Machine-learning estimates, not calculations

Q: What does ML-estimated r²SCAN+rVV10 give for a film of YIr₂ (110) on Ti₂AlN (0001)?
A: The work of separation is 5.13 J/m².

Task: estimate the ML-estimated r²SCAN+rVV10 result for a film of Ti₂Se (010) on Ti₄O₅ (101).
Answer: work of separation 3.08 J/m²

Q: What does ML-estimated r²SCAN+rVV10 give for a film of InS (100) on orthorhombic BaTiO₃ (100)?
A: The work of separation is 0.64 J/m².

Task: estimate the ML-estimated r²SCAN+rVV10 result for a film of Sr₂PdO₃ (101) on BaGeF₆ (01-12).
Answer: work of separation 0.66 J/m²

Task: estimate the ML-estimated r²SCAN+rVV10 result for a film of LaNbO₄ (22-1) on Ga₂Te₅ (100).
Answer: work of separation 0.59 J/m²

Q: What does ML-estimated r²SCAN+rVV10 give for the Cu (111)/C40-structured VSi₂ (0001) interface (remark: this method has passed no lab check, and failed one on pairs that react)?
A: The work of separation is 3.22 J/m².

Q: What does ML-estimated r²SCAN+rVV10 give for a film of TiSb₂ (110) on CuAl₂ (211)?
A: The work of separation is 1.91 J/m².

Task: estimate the ML-estimated r²SCAN+rVV10 result for a film of NiSi₂ (111) on PbS (111) (remark: this method failed a lab check: work of separation).
Answer: work of separation 0.51 J/m²

Q: What does ML-estimated r²SCAN+rVV10 give for the Ta (110)/fluorite-structured CeO₂ (111) interface (remark: this method failed a lab check: a work of adhesion's change between two substrates)?
A: The work of separation is 3.17 J/m².

Q: What does ML-estimated r²SCAN+rVV10 give for a film of GdSb (100) on WS₂ (0001) (remark: this method failed a lab check: work of separation)?
A: The work of separation is 0.88 J/m².

Task: estimate the ML-estimated r²SCAN+rVV10 result for a film of Sn (110) on SrCl₂ (111) (remark: this method failed a lab check: work of separation).
Answer: work of separation 0.28 J/m²

Q: What does ML-estimated r²SCAN+rVV10 give for a film of Pt (111) on ThRh₃ (110)?
A: The work of separation is 4.09 J/m².